crystal  space group  case  theory  electron affinity [eV]
SrW$_2$O$_7$(101)  P4/mmm, No. 123  from the bulk band edges  ML-hybrid DFT (HSE06)  5.39
Cs$_2$SnCl$_6$(311)  Fm$\bar{3}$m, No. 225  from the bulk band edges  ML-hybrid DFT (HSE06)  4.08
Be$_4$Al$_7$BO$_{16}$(001)  P1, No. 1  from the bulk band edges  ML-DFT (r2SCAN)  0.33
KLiZnSe$_2$(215)  I$\bar{4}$m2, No. 119  from the bulk band edges  ML-hybrid DFT (HSE06)  2.37